the InGaAs (In content 93.75%)/AlAsSb (Sb content 56.25%) heterojunction (substrate: InP(001)) was studied in ML-HSE06 + SOC (remark: this method failed a lab check), where its barrier height for electrons going from the first layer to the second layer equals 1.08 eV. the GaAsSb (Sb content 93.75%)/CdSeTe (Te content 18.75%) heterojunction (substrate: GaSb(110)) was studied in ML-HSE06 + SOC (remark: this method failed a lab check), where its barrier height for electrons going from the first layer to the second layer equals -0.45 eV. the InAlP (In content 25%)/AlAsP (P content 81.25%) heterojunction (substrate: AlAs(110)) was studied in ML-HSE06 + SOC (remark: this method failed a lab check), where its barrier height for electrons going from the first layer to the second layer equals -0.15 eV. Al0.6875Ga0.3125As/Al0.9375Ga0.0625As0.6875P0.3125 on GaAs(001) was studied in ML-HSE06 + SOC (remark: this method failed a lab check), where its barrier height for electrons going from the first layer to the second layer equals -0.29 eV.